Within ML-r²SCAN with HSE06 band edges, a substitutional N impurity at the S site (NS) in Cu2CdGeSe2S2 (space group Fmm2) (in the growth regime where the defect forms most readily) (remark: further charges may be stable) is found to have a ΔHf (EF = E_VBM + Eg/2) of 2.62 eV.
Within ML-HSE06 + spin-orbit coupling, the In0.5625Al0.1875Ga0.25As/GaSb0.8125As0.1875 interface, strained to InP (001) (remark: this method failed a lab check) is found to have a conduction band offset of GaAs0.1875Sb0.8125 with respect to In0.5625Al0.1875Ga0.25As of 0.55 eV.
BaYIr2 (space group Amm2) was studied in ML-r2SCAN, where its plasma frequency equals 3.12 eV.
Sn5TeO4 (space group Cmc21) (temperature: 300) was studied in ML-r²SCAN+rVV10, where its average LTC at 300 K excluding isotope scattering, from r2SCAN Boltzmann transport calculations equals 2.31 W/(m·K).
Within ML-r2SCAN, SrThW4B4 (space group P4/mmm) is found to have a ΔHf of -0.25 eV/atom.
a hexagonal SrAs(10-10)/monoclinic As2Se3(010) stack was studied in ML-r²SCAN+rVV10 with HSE06 band edges, where its valence band offset of SrAs with respect to As2Se3 equals 0.66 eV.
Sr6AgIn3 (space group P21/m) was studied in ML-r2SCAN, where its shear modulus of elasticity equals 13.3 GPa.
Ca2CoScO6 (space group P21/c) was studied in ML-r²SCAN+U, where its estimated Eg equals 0.49 eV.
CoAl(IrO3)2(10-14) surface (space group R-3) was studied in ML-r2SCAN, where its adsorption energy of CO calculated with the r²SCAN functional equals -2.72 eV.
Within ML-r²SCAN with HSE06 band edges, Mg on the As site (MgAs) in magnesium germanium diarsenide (space group I-42d) (remark: further charges may be stable) is found to have a (+/0) CTL above the VBM of 0.63 eV.
TaNbV (space group Amm2) was studied in ML-r2SCAN, where its estimated Eg equals 0.00 eV.
The (100) surface of RuAsTe (space group P21/c) (from the bulk band edges) was studied in ML-r2SCAN, where its IP equals 5.18 eV.
Within ML-r²SCAN+rVV10 with HSE06 band edges, Fm-3m TiN(100) on F-43m CdS(110) (remark: this method failed a lab check) is found to have an n-type barrier height of 0.08 eV.
A substitutional B impurity at the Ge site (BGe) in BeGeN2 (space group Pna21) was studied in an ML model of the study of a defect (r²SCAN, against HSE06's band edges) (remark: further charges may be stable), where its E_form (mid-gap Fermi level, growth conditions favoring the defect) equals 1.21 eV.
Within ML-r2SCAN, NdSmAl2O6 (space group R32) is found to have an optical dielectric constant of 4.18.
amorphous Si20.8La7.9Ti3.6Sr3.6O64.2 was studied in an ML model of a learned potential, where its ρ_mass equals 3.59 g/cm^3.
Within ML-r2SCAN, Co3Pt(0 0 1) surface (space group Pmma) is found to have a work function of 4.89 eV.
Within ML-r2SCAN, Rb2SnZnF6 (space group Fm-3m) is found to have an estimated Eg of 3.77 eV.
caesium tungstate(1 0 1) surface (space group Pnma) (from the bulk band edges) was studied in ML-HSE06, where its IP equals 7.06 eV.
amorphous Hf26.7Zr2.7Ti2Si2O66.7 was studied in ML-r²SCAN+rVV10 (remark: a learned potential made the glass), where its mass density ρm equals 8.45 g/cm^3.
Within ML-r²SCAN+rVV10 with HSE06 band edges, Ru(0001)/1L WSi2N4 (remark: this method failed a lab check) is found to have an n-type barrier height of 0.99 eV.
Within ML-r²SCAN+rVV10, amorphous In27.6Sn5.8Al4.3Ga1.2O61.2 (remark: a learned potential made the glass) is found to have a Young's modulus of 114 GPa.
Ag2ReSi (space group P-4m2) was studied in ML-r2SCAN, where its shear modulus of elasticity equals 41.8 GPa.
Within ML-r2SCAN, a Zr2Ga/ZnS(110) stack is found to have a specific interface energy γi of -0.40 J/m2.
Within ML-r²SCAN+rVV10, ordered Ga0.5Al0.5Cl3 (space group P-31m) is found to have an average electron effective mass of 0.90 m₀.
a trigonal SrZn2As2(10-11)/SrAl2O4(001) [Pnma] stack, fit 2 was studied in ML-r²SCAN+rVV10 with HSE06 band edges, where its valence band offset of SrZn2As2 with respect to SrAl2O4 equals 4.04 eV.
Ba2CuAmO6 (space group I4/mmm) was studied in ML-r2SCAN, where its average electron effective mass equals 4.3 m₀.
La3Pt4Sb4 (space group Immm) was studied in ML-r2SCAN, where its estimated Eg equals 0.00 eV.
SrLiScS3 (space group Cmcm) was studied in ML-HSE06, where its ΔHf equals -2.06 eV/atom.
amorphous Si32.3Sc6.2O36.9N24.6 was studied in ML-HSE06 (remark: a learned potential made the glass), where its estimated bandgap with tail states equals 4.19 eV.
Within ML-r2SCAN, the (100) surface of Ti2AlTePdO9 (space group Pba2) is found to have a surface formation energy of 0.98 J/m2.
Within ML-r2SCAN, Rb6ZnO8(3 3 1) surface (space group Fm-3m) is found to have a surface formation energy of 0.24 J/m2.